Estimates for ideal, clean interfaces

ML-predicted r2SCAN+rVV10 run on cubic LiBr(100) with a cubic LaPd3(100) overlayer (remark: this method failed a lab check: work of separation) finished: interfacial work of separation = 0.58 J/m²
ML-predicted r2SCAN+rVV10 run on B2 SmRh(111) with a δ-TaNi3(001) overlayer finished: interfacial work of separation = 3.76 J/m²
ML-predicted r2SCAN+rVV10 run on Pm-3m BaSnO3(100) on Cmce LaOS(201) finished: interfacial work of separation = 1.7 J/m²
ML-predicted r2SCAN+rVV10 run on Pnma PtGe(011) on P63mc CdSe(10-10) (remark: this method failed a lab check: work of separation) finished: interfacial work of separation = 0.75 J/m²
ML-predicted r2SCAN+rVV10 run on hexagonal Nb2AlC(0001) with a hexagonal Zr5Al3C(0001) overlayer finished: interfacial work of separation = 4.4 J/m²
ML-predicted r2SCAN+rVV10 run on tetragonal AlInP2(112) [zincblende (110)] with a cubic GaAs(110) overlayer finished: interfacial work of separation = 1.85 J/m²
ML-predicted r2SCAN+rVV10 run on hexagonal Re(0001) with a cubic RhSi(100) overlayer finished: interfacial work of separation = 4.24 J/m²
ML-predicted r2SCAN+rVV10 run on I4/mmm Y2BiO2(001) on C2/c Cu6Sn5(001) finished: interfacial work of separation = 2.19 J/m²
ML-predicted r2SCAN+rVV10 run on R-3m RbErS2(10-14) on R-3 BaSnF6(01-12) finished: interfacial work of separation = 0.74 J/m²
ML-predicted r2SCAN+rVV10 run on Pm-3m Pd3Sn(111) on I41/amd Sn(100) finished: interfacial work of separation = 2.05 J/m²
ML-predicted r2SCAN+rVV10 run on tetragonal CoPt(101) with a rock-salt NbN(100) overlayer finished: interfacial work of separation = 2.76 J/m²
ML-predicted r2SCAN+rVV10 run on P4/nmm LaSF(101) on C2/c NdB3O6(10-1) finished: interfacial work of separation = 0.68 J/m²
ML-predicted r2SCAN+rVV10 run on cubic RuAl(100) with a tetragonal Nb5Ge3(110) overlayer finished: interfacial work of separation = 5.66 J/m²
ML-predicted r2SCAN+rVV10 run on tetragonal Sn(100) with a hexagonal ScB2(10-11) overlayer finished: interfacial work of separation = 1.83 J/m²
ML-predicted r2SCAN+rVV10 run on P-4m2 CdZnTe2(001) [zincblende (100)] on R3m GeTe(11-20) finished: interfacial work of separation = 0.39 J/m²
ML-predicted r2SCAN+rVV10 run on hexagonal MoP(10-11) with a hexagonal ScTe(10-10) overlayer finished: interfacial work of separation = 1.49 J/m²
ML-predicted r2SCAN+rVV10 run on Im-3m Cr(110) on Pnma GdAlO3(001) (remark: this method failed a lab check: work of separation) finished: interfacial work of separation = 2.13 J/m²
ML-predicted r2SCAN+rVV10 run on cubic ZnGa2O4(100) with a rhombohedral Ni3Se2(10-11) overlayer (remark: this method failed a lab check: work of separation) finished: interfacial work of separation = 1.24 J/m²
ML-predicted r2SCAN+rVV10 run on face-centered cubic Th(100) with a fcc Cu(110) overlayer finished: interfacial work of separation = 3.23 J/m²
ML-predicted r2SCAN+rVV10 run on L12 NbRh3(100) with a hexagonal Ta2GaC(0001) overlayer finished: interfacial work of separation = 6.11 J/m²
ML-predicted r2SCAN+rVV10 run on rhombohedral NaHoS2(10-14) with a tetragonal Ba2HfS4(001) overlayer finished: interfacial work of separation = 0.52 J/m²
ML-predicted r2SCAN+rVV10 run on Fm-3m Al(111) on P21/m ZrTe3(001) finished: interfacial work of separation = 0.73 J/m²
ML-predicted r2SCAN+rVV10 run on tetragonal CsAuCl3(001) with a face-centered cubic Rh(100) overlayer (remark: this method failed a lab check: work of separation) finished: interfacial work of separation = 0.45 J/m²
ML-predicted r2SCAN+rVV10 run on P213 FeSi(110) on Pm-3m K3AuO(110) finished: interfacial work of separation = 1.31 J/m²
ML-predicted r2SCAN+rVV10 run on P6422 TaSi2(10-11) on Pnma BiF3(101) (remark: this method failed a lab check: work of separation) finished: interfacial work of separation = 1.21 J/m²
ML-predicted r2SCAN+rVV10 run on hexagonal Nb3Te4(10-10) with a CsCl-type VTc(110) overlayer finished: interfacial work of separation = 2.16 J/m²
ML-predicted r2SCAN+rVV10 run on Cmcm TiSi2(001) on P63/mmc Mg(10-10) finished: interfacial work of separation = 1.69 J/m²
ML-predicted r2SCAN+rVV10 run on cubic MgPd(100) with a monoclinic Pd5B2(201) overlayer finished: interfacial work of separation = 2.95 J/m²
ML-predicted r2SCAN+rVV10 run on monoclinic InTaO4(010) with a trigonal Ta2C(0001) overlayer (remark: this method failed a lab check: work of separation) finished: interfacial work of separation = 2.89 J/m²
ML-predicted r2SCAN+rVV10 run on P6/mmm YCo5(0001) on R-3c Ti2O3(0001) finished: interfacial work of separation = 2.74 J/m²
ML-predicted r2SCAN+rVV10 run on Fm-3m YSb(100) on I41/amd CaCrO4(110) (remark: this method failed a lab check: work of separation) finished: interfacial work of separation = 0.87 J/m²
ML-predicted r2SCAN+rVV10 run on P63/mmc Ru(10-10) on Pm-3m BaMoO3(100) finished: interfacial work of separation = 2.9 J/m²